These calculated values have been blurred a little, so none is exact

wurtzite GaN, carbon-lithium pair (C_Ga–Li_Ga); approximate HSE; E_bind ((C_Ga-Li_Ga)⁰ formed from C_Ga⁺ + Li_Ga⁻, positive means attraction) 2.11 eV
4H-SiC (P63mc), C on Si's site next to F on C's site; approximate HSE; E_bind ((C_Si-F_C)²⁺ formed from C_Si⁰ + F_C²⁺, positive means attraction) 2.12 eV
monoclinic HfO2, zirconium-lithium pair (Zr_Hf–Li_i); approximate HSE; E_bind ((Zr_Hf-Li_i)⁺ formed from Zr_Hf⁰ + Li_i⁺, positive means attraction) -0.24 eV
alpha-quartz SiO2 (P3_221, No. 154), carbon-sulfur pair (C_O–S_O); approximate HSE; E_bind ((C_O-S_O)⁺ formed from C_O⁺ + S_O⁰, positive means attraction) 2.66 eV